Formula, Space group, System, Theory, Remark, Ionization energy [eV]
SnOS, P21/c, (100) surface, ML-r2SCAN+rVV10, -, 6.96
monoclinic TcGe2Bi2O8F5(10-1) surface, "P21, No. 4", -, ML-r2SCAN+rVV10, -, 8.05
IrAsS3, Pnma, (001) surface, ML-r²SCAN, -, 5.13
orthorhombic HgY2O4(001) surface, "Pnma, No. 62", -, ML-r²SCAN, -, 6.08
cubic Ca2Ge3O8(110) surface, "P4332, No. 212", -, ML-r²SCAN, -, 6.33
cubic Ho3Au3Sb4(110) surface, "I-43d, No. 220", -, ML-r²SCAN, 4f levels left out, 4.70
Ba6WO6F6, R-3, (0001) surface, ML-r2SCAN+rVV10, -, 5.07
rhombohedral BiCuAs2Se6(0001) surface, "R-3, No. 148", -, ML-r2SCAN+rVV10, -, 5.64
orthorhombic FeO(ReO4), "Pnna, No. 52", (100) surface, ML-r²SCAN, -, 7.89
NaCu3O2, R-3m, (0001) surface, ML-r2SCAN+U, -, 3.40
monoclinic AgSnCl6(001) surface, "C2/m, No. 12", -, ML-r2SCAN+rVV10, -, 7.80
trigonal Bi2TeS2(0001) surface, "P3m1, No. 156", -, ML-r2SCAN+rVV10, -, 6.07
monoclinic Bi2Al4S9(101) surface, "P21/m, No. 11", -, ML-r2SCAN+rVV10, -, 5.51
cubic KBi2TaO6(100) surface, "Pa-3, No. 205", -, ML-r²SCAN, -, 5.25
monoclinic La2HfO5(10-4) surface, "P21/c, No. 14", -, ML-r²SCAN, -, 5.80
triclinic Sm6InB3S6O9(001) surface, "P-1, No. 2", -, ML-r²SCAN, 4f levels left out, 6.13